Machine-learning estimates, not calculations

Within ML-predicted r2SCAN+rVV10, a hexagonal Hf₂S (101̄2)/orthorhombic CdUO₄ (010) junction (remark: this method failed a lab check: work of separation) is found to have a work of separation of 3.71 J/m².
Within ML-predicted r2SCAN+rVV10, a hexagonal NbB₂ (0001)/cubic SiC₂N₄ (111) junction (remark: this method failed a lab check: work of separation) is found to have a work of separation of 2.16 J/m².
Within ML-predicted r2SCAN+rVV10, an orthorhombic Cu₃AsS₄ (010)/rhombohedral RbSmO₂ (0001) junction is found to have a work of separation of 0.39 J/m².
an orthorhombic BaCO₃ (100)/trigonal La₂O₃ (0001) junction was studied in ML-predicted r2SCAN+rVV10, where its work of separation equals 0.8 J/m².
Within ML-predicted r2SCAN+rVV10, P213 PdGa(100) on P41212 Ti5Si4(101) is found to have a work of separation of 2.75 J/m².
Within ML-predicted r2SCAN+rVV10, a monoclinic Ta₂O₅ (110)/orthorhombic PtF₄ (010) junction is found to have a work of separation of 0.85 J/m².
Within ML-predicted r2SCAN+rVV10, a hexagonal TaSi₂ (101̄1)/cubic Ac (111) junction is found to have a work of separation of 2.65 J/m².
a tetragonal Pd₄S (110)/monoclinic CoGe (001) junction was studied in ML-predicted r2SCAN+rVV10, where its work of separation equals 3.41 J/m².
Within ML-predicted r2SCAN+rVV10, a tetragonal TaO₂ (110)/cubic InP (111)A junction (remark: this method failed a lab check: work of separation) is found to have a work of separation of 1.51 J/m².
Within ML-predicted r2SCAN+rVV10, P63/mmc SrCuAs(0001) on Fm-3m SrF2(111) is found to have a work of separation of 0.54 J/m².
Fm-3m Al(100) on R3m NiS(02-21) was studied in ML-predicted r2SCAN+rVV10, where its work of separation equals 2.02 J/m².
Within ML-predicted r2SCAN+rVV10, a trigonal Ni₂In₃ (011̄1)/tetragonal TaTe₄ (100) junction is found to have a work of separation of 0.96 J/m².
an orthorhombic Cu₂MgSiSe₄ (110)/tetragonal ZrO₂ (101) junction was studied in ML-predicted r2SCAN+rVV10, where its work of separation equals 0.54 J/m².
a cubic V (100)/hexagonal Be (101̄1) junction was studied in ML-predicted r2SCAN+rVV10, where its work of separation equals 3.53 J/m².
a cubic Rh (110)/tetragonal TaRu (101) junction was studied in ML-predicted r2SCAN+rVV10, where its work of separation equals 5.39 J/m².
Cr(110) on CaMoO4(001) (scheelite structure) was studied in ML-predicted r2SCAN+rVV10 (remark: this method failed a lab check: a work of adhesion's change between two substrates), where its work of separation equals 1.86 J/m².